Surrogate-model predictions

crystal; method; remark; result
I4/mmm Gd2BiO2(103) on Pm-3m LaZn(110); ML-predicted r²SCAN+rVV10; -; work of separation per unit area 1.67 J m⁻²
R-3m Y2C(10-14) on I4/mcm Ta2B(001); ML-predicted r²SCAN+rVV10; -; work of separation per unit area 2.71 J m⁻²
Fd-3m NdPt2(110) on top of Pm-3m BaMoO3(110); ML-predicted r²SCAN+rVV10; -; work of separation per unit area 2.17 J m⁻²
Fm-3m Co(111) on top of P63/mmc Zr(0001); ML-predicted r²SCAN+rVV10; -; work of separation per unit area 4.45 J m⁻²
R-3 Ba2BiSbO6(11-20) on top of P41212 SiO2(100); ML-predicted r²SCAN+rVV10; -; work of separation per unit area 2.65 J m⁻²
Fm-3m NbN(100) on top of R-3m KPrTe2(10-14); ML-predicted r²SCAN+rVV10; this method failed a lab check: work of separation; work of separation per unit area 0.86 J m⁻²
R-3m RbSmSe2(0001) on top of P63mc BeO(10-10); ML-predicted r²SCAN+rVV10; -; work of separation per unit area 0.26 J m⁻²
Fddd TiGe2(001) on top of Fm-3m SnF3(100); ML-predicted r²SCAN+rVV10; this method failed a lab check: work of separation; work of separation per unit area 0.92 J m⁻²
Im-3m Fe(110) on I-42d CuInTe2(103); ML-predicted r²SCAN+rVV10; this method failed a lab check: work of separation; work of separation per unit area 2.03 J m⁻²
P4/mbm Ta3B2(110) on top of Fm-3m PrH2(110); ML-predicted r²SCAN+rVV10; -; work of separation per unit area 2.55 J m⁻²
P63/mmc MnBi(10-10) on Im-3m W(100); ML-predicted r²SCAN+rVV10; -; work of separation per unit area 3.02 J m⁻²
P6/mmm ScB2(0001) on top of Fm-3m LaTe(100); ML-predicted r²SCAN+rVV10; -; work of separation per unit area 2.66 J m⁻²
Pm-3m TmAu(100) on P-421m BaS3(001); ML-predicted r²SCAN+rVV10; this method failed a lab check: work of separation; work of separation per unit area 3.33 J m⁻²
P63/mmc NiAs(10-11) on top of P6/mmm NbB2(0001); ML-predicted r²SCAN+rVV10; -; work of separation per unit area 4.3 J m⁻²
P21/c Pt5Se4(001) on top of I4/mmm TaNi2(001); ML-predicted r²SCAN+rVV10; -; work of separation per unit area 2.58 J m⁻²
Li(110) on top of Ni2B(112); ML-predicted r²SCAN+rVV10; this method has passed no lab check, and failed one on pairs that react; interface separation energy 2.78 J m⁻²
Pm-3m TbMg(100) on F-43m NbRuSb(100); ML-predicted r²SCAN+rVV10; this method failed a lab check: work of separation; work of separation per unit area 2.8 J m⁻²
Pbam Ca2SnO4(010) on top of R-3c InF3(01-12); ML-predicted r²SCAN+rVV10; -; work of separation per unit area 1.67 J m⁻²
Pm-3m Sc3InN(110) on top of I4/mmm VNi3(112); ML-predicted r²SCAN+rVV10; -; work of separation per unit area 2.88 J m⁻²
Fm-3m YB12(110) on top of P21/c Pd7Se2(001); ML-predicted r²SCAN+rVV10; -; work of separation per unit area 3.01 J m⁻²
I-43d Y2C3(100) on P4/nmm PbClF(001); ML-predicted r²SCAN+rVV10; this method failed a lab check: work of separation; work of separation per unit area 1.27 J m⁻²
I41/amd YSi2(103) on top of Im-3m W(110); ML-predicted r²SCAN+rVV10; -; work of separation per unit area 3.7 J m⁻²
R-3m CdCl2(0001) on P3m1 CuScS2(11-20); ML-predicted r²SCAN+rVV10; -; work of separation per unit area 0.31 J m⁻²
Fm-3m KI(100) on top of I-42m NiSi3P4(100); ML-predicted r²SCAN+rVV10; -; work of separation per unit area 0.27 J m⁻²